Estimated by a model fitted to DFT

formula	symmetry	case	theory	result
ZrSiO4	I41/amd	Hf on Si's site next to N on O's site	ML-estimated HSE06	binding energy of the complex for neutral pair from neutral constituents (positive = bound) -0.04 eV
w-aluminum nitride	-	Ca_Al–Fe_Al	ML-predicted HSE06	binding energy of the complex for neutral pair from neutral constituents (positive = bound) 0.44 eV
wurtzite gallium(III) nitride	-	Si_Ga–V_Ga	ML-HSE06	binding energy of the complex for Si_Ga⁺¹ + V_Ga⁻³ ⇌ (Si_Ga-V_Ga)⁻² (positive = bound) 1.57 eV
HfO2	Pca21	Ti on Hf's site next to interstitial Na	ML-HSE06	binding energy of the complex for Ti_Hf⁰ + Na_i⁺¹ ⇌ (Ti_Hf-Na_i)⁺¹ (positive = bound) 0.35 eV
α-beryllia	-	In_Be–Fe_i	estimated HSE06	binding energy of the complex for E_F at midgap (positive = bound) -0.27 eV
rutile stannic oxide	-	As_O–Mg_Sn	ML-estimated HSE06	binding energy of the complex for As_O⁺¹ + Mg_Sn⁻² ⇌ (As_O-Mg_Sn)⁻¹ (positive = bound) 1.58 eV
diamond-cubic Ge	Fd-3m	O on Ge's site next to interstitial O	surrogate HSE06	binding energy of the complex for O_Ge⁰ + O_i⁰ ⇌ (O_Ge-O_i)⁰ (positive = bound) 1.2 eV
zincite (zinc(II) oxide)	-	Ga_Zn–Mo_Zn	ML-predicted HSE06	binding energy of the complex for E_F at the CBM (positive = bound) -0.26 eV
cuprite (dicopper oxide)	-	C_i–Li_i	ML-predicted HSE06	binding energy of the complex for neutral pair from neutral constituents (positive = bound) 1.63 eV
zinc-blende cadmium telluride	-	Be_i–H_i	ML-predicted HSE06	binding energy of the complex for E_F at the CBM (positive = bound) 1.49 eV
CuAu-I ordered InGaAs2	-	Al_In–Mo_In, ordered alloy structure	ML-predicted HSE06	binding energy of the complex for Al_In⁰ + Mo_In⁺¹ ⇌ (Al_In-Mo_In)⁺¹ (positive = bound) -0.05 eV
diamond cubic silicon	Fd-3m, no. 227	Cr_i–Li_i	estimated HSE06	binding energy of the complex for neutral pair from neutral constituents (positive = bound) 0.34 eV